interface between Co(0001) and Ta2O5(110) | ML-r²SCAN+rVV10 with HSE06 band edges | n-type Schottky barrier height: 1.75 eV